bilayer Cu3Se2O6I2 was studied in ML-r2SCAN+rVV10 (remark: this method failed a lab check), where its work of separation equals 0.258 J/m².

bilayer YCl3 was studied in ML-r2SCAN+rVV10 (remark: this method failed a lab check), where its work of separation equals 0.149 J/m².

two-layer MnSb2F12 was studied in ML-r2SCAN+rVV10 (remark: this method failed a lab check), where its work of separation equals 0.279 J/m².

two-layer SrYSe2F was studied in ML-r2SCAN+rVV10 (remark: this method failed a lab check), where its work of separation equals 0.330 J/m².

two-layer Nb3RhSe8 was studied in ML-r2SCAN+rVV10 (remark: this method failed a lab check), where its work of separation equals 0.356 J/m².

two-layer Pd3S4 was studied in ML-r2SCAN+rVV10 (remark: this method failed a lab check), where its work of separation equals 0.487 J/m².

Within ML-r2SCAN+rVV10, bilayer Zn(OH)2 (remark: this method failed a lab check) is found to have a work of separation of 0.530 J/m².

bilayer MgThI6 was studied in ML-r2SCAN+rVV10 (remark: this method failed a lab check), where its work of separation equals 0.224 J/m².